{"formula": "interface of LaY0.75Al0.25O3 with LaIn0.75Sc0.25O3 grown on LaScO3(001)", "xc": "an ML model of a dielectric-dependent hybrid + spin-orbit coupling", "remark": "this method failed a lab check", "Ec(second layer) - Ec(first layer) [eV]": -1.08}
{"formula": "interface of BiScO3 with PbTi0.5Sn0.5O3 grown on SrTiO3(001)", "xc": "an ML model of a dielectric-dependent hybrid + spin-orbit coupling", "remark": "this method failed a lab check", "Ec(second layer) - Ec(first layer) [eV]": -0.47}
{"formula": "interface of Bi0.5Y0.5ScO3 with CaTiO3 grown on LaGaO3(001)", "xc": "an ML model of a dielectric-dependent hybrid + spin-orbit coupling", "remark": "this method failed a lab check", "Ec(second layer) - Ec(first layer) [eV]": -1.33}
{"formula": "interface of SrTi0.5Sn0.5O3 with KTaO3 grown on KTaO3(001)", "xc": "an ML model of a dielectric-dependent hybrid + spin-orbit coupling", "remark": "this method failed a lab check", "Ec(second layer) - Ec(first layer) [eV]": -1.32}
{"formula": "interface of β-In0.25Al0.75GaO3 with β-Al1.25In0.5Ga0.25O3 grown on β-Al0.5In0.5GaO3(−201)", "xc": "an ML model of a dielectric-dependent hybrid + spin-orbit coupling", "remark": "this method failed a lab check", "Ec(second layer) - Ec(first layer) [eV]": 0.20}
{"formula": "interface of YGaO3 with NaSbO3 grown on La0.5Bi0.5ScO3(001)", "xc": "an ML model of a dielectric-dependent hybrid + spin-orbit coupling", "remark": "this method failed a lab check", "Ec(second layer) - Ec(first layer) [eV]": -3.24}
{"formula": "interface of KSb0.75Nb0.25O3 with KTaO3 grown on SrTiO3(001)", "xc": "an ML model of a dielectric-dependent hybrid + spin-orbit coupling", "remark": "this method failed a lab check", "Ec(second layer) - Ec(first layer) [eV]": 0.61}
{"formula": "interface of KNbO3 with LaY0.75Ga0.25O3 grown on SrHfO3(001)", "xc": "an ML model of a dielectric-dependent hybrid + spin-orbit coupling", "remark": "this method failed a lab check", "Ec(second layer) - Ec(first layer) [eV]": 3.40}
{"formula": "interface of La0.5Y0.5Al0.5In0.5O3 with KSb0.25Ta0.75O3 grown on NdGaO3(001)", "xc": "an ML model of a dielectric-dependent hybrid + spin-orbit coupling", "remark": "this method failed a lab check", "Ec(second layer) - Ec(first layer) [eV]": -2.40}
{"formula": "interface of Ca0.5Ba0.5SnO3 with SrSn0.75Hf0.25O3 grown on NaTa0.5Nb0.5O3(001)", "xc": "an ML model of a dielectric-dependent hybrid + spin-orbit coupling", "remark": "this method failed a lab check", "Ec(second layer) - Ec(first layer) [eV]": 1.31}
{"formula": "β-In0.25Ga1.75O3/β-Al1.25In0.5Ga0.25O3 on β-AlGaO3(−201)", "xc": "an ML model of a dielectric-dependent hybrid + spin-orbit coupling", "remark": "this method failed a lab check", "Ec(second layer) - Ec(first layer) [eV]": 0.64}
{"formula": "interface of Ca0.5Pb0.5Zr0.25Hf0.75O3 with La0.5Bi0.5Sc0.5Lu0.5O3 grown on BaZrO3(001)", "xc": "an ML model of a dielectric-dependent hybrid + spin-orbit coupling", "remark": "this method failed a lab check", "Ec(second layer) - Ec(first layer) [eV]": -0.70}
{"formula": "interface of β-Al1.25In0.25Ga0.5O3 with β-Al0.5In0.25Ga1.25O3 grown on β-Al0.5Ga1.5O3(010)", "xc": "an ML model of a dielectric-dependent hybrid + spin-orbit coupling", "remark": "this method failed a lab check", "Ec(second layer) - Ec(first layer) [eV]": -0.54}
{"formula": "CaSnO3/Ca0.5Pb0.5Zr0.5Sn0.5O3 on La0.5Y0.5ScO3(001)", "xc": "an ML model of a dielectric-dependent hybrid + spin-orbit coupling", "remark": "this method failed a lab check", "Ec(second layer) - Ec(first layer) [eV]": 1.29}
{"formula": "interface of AgTaO3 with KTaO3 grown on SrSnO3(001)", "xc": "an ML model of a dielectric-dependent hybrid + spin-orbit coupling", "remark": "this method failed a lab check", "Ec(second layer) - Ec(first layer) [eV]": -0.12}
{"formula": "interface of LaIn0.25Sc0.75O3 with PbTiO3 grown on KTa0.25Nb0.75O3(001)", "xc": "an ML model of a dielectric-dependent hybrid + spin-orbit coupling", "remark": "this method failed a lab check", "Ec(second layer) - Ec(first layer) [eV]": -3.02}
{"formula": "Ba0.5Sr0.5Zr0.75Ti0.25O3/PbZr0.5Sn0.5O3 on KNbO3(001)", "xc": "an ML model of a dielectric-dependent hybrid + spin-orbit coupling", "remark": "this method failed a lab check", "Ec(second layer) - Ec(first layer) [eV]": -0.48}
{"formula": "interface of LaGaO3 with SrSnO3 grown on GdScO3(001)", "xc": "an ML model of a dielectric-dependent hybrid + spin-orbit coupling", "remark": "this method failed a lab check", "Ec(second layer) - Ec(first layer) [eV]": -1.77}
{"formula": "PbZr0.75Hf0.25O3/PbZrO3 on PrScO3(001)", "xc": "an ML model of a dielectric-dependent hybrid + spin-orbit coupling", "remark": "this method failed a lab check", "Ec(second layer) - Ec(first layer) [eV]": 0.13}
{"formula": "interface of BaTi0.75Sn0.25O3 with LaLuO3 grown on KTaO3(001)", "xc": "an ML model of a dielectric-dependent hybrid + spin-orbit coupling", "remark": "this method failed a lab check", "Ec(second layer) - Ec(first layer) [eV]": 3.55}
{"formula": "interface of KSb0.5Ta0.5O3 with Pb0.5Sr0.5SnO3 grown on PbHf0.75Ti0.25O3(001)", "xc": "an ML model of a dielectric-dependent hybrid + spin-orbit coupling", "remark": "this method failed a lab check", "Ec(second layer) - Ec(first layer) [eV]": -0.71}
{"formula": "interface of β-In0.5Al0.5GaO3 with β-AlGaO3 grown on β-Al0.25Ga1.75O3(001)", "xc": "an ML model of a dielectric-dependent hybrid + spin-orbit coupling", "remark": "this method failed a lab check", "Ec(second layer) - Ec(first layer) [eV]": 0.98}
{"formula": "K0.5Na0.5NbO3/PbZrO3 on KNbO3(001)", "xc": "an ML model of a dielectric-dependent hybrid + spin-orbit coupling", "remark": "this method failed a lab check", "Ec(second layer) - Ec(first layer) [eV]": 0.93}
{"formula": "interface of NaTaO3 with Ag0.5K0.5NbO3 grown on KTaO3(001)", "xc": "an ML model of a dielectric-dependent hybrid + spin-orbit coupling", "remark": "this method failed a lab check", "Ec(second layer) - Ec(first layer) [eV]": -0.90}